Estimates, from a fitted model

# ML-estimated bandgap [eV]; ML-estimated formation enthalpy [eV/atom]
AlMnNaO4 | 2.20 -2.5
AlCdPTe | 2.14 -0.54
TbNaCs2Br6 | 5.36 -2.2
Sn2SbS2Cl3 | 2.00 -0.74
ordered Cd0.5Hg0.5S | 1.60 -0.48
Bi21Rb6Se34Cl | 0.56 -0.50
HgRbSbO3 | 2.79 -1.3
PHg3S4Cl | 2.64 -0.39
Ce2TeO6 | 2.68 -2.8
TlBi0.15Sb0.85Se2 | 0.54 -0.32
CuGaSeO | 1.59 -1.0
MnEr6S10 | 2.12 -2.1
Si5Se8 | 2.38 -0.52
C4S1.94BrN2O0.06F | 2.62 0.07
Y2Ti2IO9 | 3.37 -3.1
Zr2Bi2S7 | 1.29 -1.1
Rb3Ta2AsSe11 | 1.53 -0.80
GdNa3Cl6 | 5.71 -2.3
Cmc21 CaTa2Sb2O9 | 4.03 -2.6
SnTl2S4 | 1.75 -0.39
rhombohedral Mo6Tl2MgCl18 (R-3) | 2.56 -1.2
orthorhombic iodine(III) fluoride (Cmc21) | 3.28 -1.3
CdS0.9O0.1 | 2.25 -0.79
Cr2SiS4 | 1.73 -0.9